1. orthorhombic Si2S3 (space group Pnma, orthorhombic): ML-r2SCAN+rVV10 vibrational Helmholtz free energy at 1000 K -266 meV atom⁻¹
2. SrAg2BSe4 (space group I212121): ML-r2SCAN+rVV10 vibrational Helmholtz free energy at 1000 K -455 meV atom⁻¹
3. cubic TiFeCoSi (space group F-43m, cubic): ML-r2SCAN vibrational Helmholtz free energy at 1000 K -258 meV atom⁻¹
4. tetragonal Ba3WSO5 (space group P42nm, tetragonal): ML-r2SCAN vibrational Helmholtz free energy at 1000 K -330 meV atom⁻¹
5. monoclinic InHfPSe6 (space group C2/m, monoclinic): ML-r2SCAN+rVV10 vibrational Helmholtz free energy at 1000 K -445 meV atom⁻¹
6. Cs6In8BAs12 (space group I-4m2): ML-r2SCAN+rVV10 vibrational Helmholtz free energy at 1000 K -492 meV atom⁻¹
7. K4Mn6CdSe9 (space group P2/c): ML-r2SCAN vibrational Helmholtz free energy at 1000 K -467 meV atom⁻¹
8. trigonal SrRu(AsO4)2 (space group P-3, trigonal): ML-r2SCAN vibrational Helmholtz free energy at 1000 K -231 meV atom⁻¹
9. tetragonal Nd2Ti3SiN2O8 (space group P4/mmm, tetragonal): ML-r2SCAN vibrational Helmholtz free energy at 1000 K -196 meV atom⁻¹
10. hexagonal NbVCP (space group P-6m2, hexagonal): ML-r2SCAN vibrational Helmholtz free energy at 1000 K -207 meV atom⁻¹
11. Cu2Sb3MnTe8 (space group R-3m): ML-r2SCAN vibrational Helmholtz free energy at 1000 K -525 meV atom⁻¹
12. monoclinic Ba2SiTe4 (space group P21/c, monoclinic): ML-r2SCAN vibrational Helmholtz free energy at 1000 K -538 meV atom⁻¹
13. cubic PdAl (space group Pm-3m, cubic): ML-r2SCAN vibrational Helmholtz free energy at 1000 K -373 meV atom⁻¹
14. orthorhombic PdMnS2 (space group Pmmm, orthorhombic): ML-r2SCAN vibrational Helmholtz free energy at 1000 K -357 meV atom⁻¹
15. monoclinic SiTe2 (space group C2/m, monoclinic): ML-r2SCAN+rVV10 vibrational Helmholtz free energy at 1000 K -464 meV atom⁻¹
16. YCrSe2 (space group Cm): ML-r2SCAN+rVV10 vibrational Helmholtz free energy at 1000 K -427 meV atom⁻¹